Estimates from a network trained on simulations.

According to ML-r²SCAN, tetragonal As3 Ni4 Rb1 [P-4] (remark: without LO-TO splitting) has a maximum zone-center phonon frequency (no LO-TO splitting) of 297 cm^-1.
According to ML-r2SCAN+rVV10, monoclinic Ba1 Ge2 La2 S8 [Cc] (remark: without LO-TO splitting) has a maximum zone-center phonon frequency (no LO-TO splitting) of 426 cm^-1.
At the ML-r²SCAN level, HfSeS [P21/m] (remark: without LO-TO splitting) shows a maximum zone-center phonon frequency (no LO-TO splitting) of 298 cm^-1.
According to ML-r2SCAN+U, tetragonal Cu4 Hf3 Mg4 O24 Sn1 V4 [I-4] (remark: without LO-TO splitting) has a maximum zone-center phonon frequency (no LO-TO splitting) of 829 cm^-1.
According to ML-r²SCAN, tetragonal F7 Na3 Ni2 [I4/mmm] (remark: without LO-TO splitting) has a maximum zone-center phonon frequency (no LO-TO splitting) of 516 cm^-1.
According to ML-r2SCAN+rVV10, rhombohedral As1 Cl6 K2 Tl1 [R-3] (remark: without LO-TO splitting) has a maximum zone-center phonon frequency (no LO-TO splitting) of 275 cm^-1.
According to ML-r²SCAN, trigonal Al2 As4 Mg3 [P-3m1] (remark: without LO-TO splitting) has a maximum zone-center phonon frequency (no LO-TO splitting) of 374 cm^-1.
At the ML-r2SCAN+rVV10 level, Ge2Sb2Te2S3 [P1] (remark: without LO-TO splitting) shows a maximum zone-center phonon frequency (no LO-TO splitting) of 310 cm^-1.